Surrogate-model predictions

crystal & symmetry & system & functional & remark & result \\
\hline
3C-carborundum & - & lutetium interstitial migration, q = +3 & estimated HSE06 hybrid DFT & - & migration barrier 2.81 eV \\
HfO2 & Pca21 & W on Hf's site next to a vacancy of Hf & ML-estimated HSE06 hybrid DFT & - & binding energy (positive if they attract) (W_Hf(+2) + v_Hf(-4) → W_Hf–v_Hf(-2)) 2.05 eV \\
zinc-blende cadmium(II) telluride & - & phosphorus interstitial migration, q = +5 & ML-predicted r2SCAN meta-GGA & - & migration barrier 1.72 eV \\
ZB gallium(III) arsenide & - & substitutional strontium on the gallium site next to substitutional nitrogen on the arsenic site & ML-HSE06 hybrid DFT & - & binding energy (positive if they attract) (Fermi level at the valence band's top) 0.92 eV \\
tetragonal strontium titanium oxide & - & substitutional iodine on the oxygen site next to substitutional fluorine on the oxygen site & ML-estimated HSE06 hybrid DFT & - & binding energy (positive if they attract) (F_O(+1) + I_O(+1) → F_O–I_O(+2)) 0.04 eV \\
monoclinic gallia & - & gallium self-interstitial next to the gallium self-interstitial & ML-estimated HSE06 hybrid DFT & - & binding energy (positive if they attract) (Ga_i(+1) + Ga_i(+3) → Ga_i–Ga_i(+4)) -0.61 eV \\
InGaZnO4 & P2/m & Na on In's site next to Sn on Ga's site, an ordered alloy & ML-predicted HSE06 hybrid DFT & - & binding energy (positive if they attract) (Na_In(0) + Sn_Ga(+1) → Na_In–Sn_Ga(+1)) 0.17 eV \\
bixbyite yttrium(III) oxide & - & titanium interstitial migration, q = 0 & surrogate r2SCAN meta-GGA & - & migration barrier 1.57 eV \\
zinc-blende SiGe & - & substitutional phosphorus on the silicon site next to substitutional cobalt on the germanium site, ordered alloy & ML-HSE06 hybrid DFT & shallow levels aren't counted & transition level above valence band (+1/0) 0.27 eV \\
zinc-blende gallium(III) phosphide & #216 & substitutional tantalum on the gallium site next to a gallium antisite on the phosphorus site & estimated HSE06 hybrid DFT & shallow levels aren't counted & transition level above valence band (+1/0) 0.43 eV \\
HfZrO$_{4}$ (hafnium zirconate) & #7 & substitutional nitrogen on the oxygen site next to substitutional boron on the hafnium site, ordered alloy & ML-HSE06 hybrid DFT & - & binding energy (positive if they attract) (B_Hf(-1) + N_O(+2) → B_Hf–N_O(+1)) 2.21 eV \\
quartz-type germanium oxide & - & substitutional scandium on the germanium site next to substitutional lanthanum on the germanium site & estimated HSE06 hybrid DFT & shallow levels aren't counted & transition level above valence band (-1/-2) 3.11 eV \\
diamond cubic Si & Fd-3m & Al on Si's site next to interstitial Cl & estimated HSE06 hybrid DFT & - & binding energy (positive if they attract) (Fermi level at the valence band's top) 1 eV \\
cubic Sc2O3 & Ia-3 & Hf on Sc's site next to interstitial Sc & estimated HSE06 hybrid DFT & - & binding energy (positive if they attract) (Hf_Sc(-1) + Sc_i(0) → Hf_Sc–Sc_i(-1)) 1.1 eV \\
monoclinic zirconium oxide & - & substitutional silicon on the zirconium site next to substitutional aluminum on the zirconium site & estimated HSE06 hybrid DFT & shallow levels aren't counted & transition level above valence band (-1/-3) 5.05 eV \\
bixbyite In2O3 & Ia-3 & Br on O's site next to a vacancy of O & ML-estimated HSE06 hybrid DFT & - & binding energy (positive if they attract) (between neutral defects) 0.2 eV \\
wurtzite zinc(II) oxide & - & substitutional nitrogen on the oxygen site next to substitutional cadmium on the zinc site & ML-estimated HSE06 hybrid DFT & - & binding energy (positive if they attract) (Cd_Zn(0) + N_O(+3) → Cd_Zn–N_O(+3)) 0.36 eV \\
alpha-calcium difluoride & - & substitutional yttrium on the calcium site next to substitutional lutetium on the calcium site & ML-predicted HSE06 hybrid DFT & - & binding energy (positive if they attract) (Fermi level at the conduction band's bottom) -0.02 eV \\
w-aluminium nitride & - & substitutional titanium on the aluminum site next to substitutional iron on the aluminum site & estimated HSE06 hybrid DFT & - & binding energy (positive if they attract) (Fe_Al(-1) + Ti_Al(0) → Fe_Al–Ti_Al(-1)) 0.35 eV \\
fluorite cerium(IV) oxide & - & substitutional magnesium on the cerium site next to substitutional magnesium on the cerium site & ML-estimated HSE06 hybrid DFT & - & binding energy (positive if they attract) (between neutral defects) 1.27 eV \\
beta-Si3N4 & P63/m & Si on N's site next to Sr on Si's site & ML-predicted HSE06 hybrid DFT & - & binding energy (positive if they attract) (Fermi level at mid-gap) 2.1 eV \\
Al2O3 & R-3c & Re migration by the interstitial mechanism, corundum, charge +2 & ML-r2SCAN meta-GGA & - & migration barrier 3.46 eV \\
YF3 & Pnma & Cu migration by the interstitial mechanism, orthorhombic, charge +2 & ML-estimated r2SCAN meta-GGA & - & migration barrier 1.56 eV \\
diamond (carbon) & - & oxygen on a lattice site next to fluorine on a lattice site & ML-HSE06 hybrid DFT & shallow levels aren't counted & transition level above valence band (+2/+1) 0.77 eV \\